## LiSrBO3 (Pbca, No. 61)
ML-r²SCAN results
compression modulus: 80 GPa

## PbHf0.5Sn0.5O3/PbHfO3 on NdGaO3(001)
an ML model of a dielectric-dependent hybrid+SOC results
remark: this method failed a lab check
valence band discontinuity ΔEv (positive if higher in the first layer): -0.1 eV

## Sn3Pt deposited on a-HfO2
ML-r²SCAN results
remark: a learned potential made the glass
unrelaxed Wad: 0.5 J/m²

## Rb3Li2GaMo4O16 (I-42d, No. 122)
ML-r²SCAN results
hole effective mass mh*: 28 mₑ